Estimated by a model fitted to DFT

Within ML-HSE06, lithium replacing a lanthanum atom paired with a sodium interstitial in hexagonal La2O3 (remark: shallow levels aren't counted) is found to have a +1/-1 thermodynamic level below the CBM of 4.15 eV.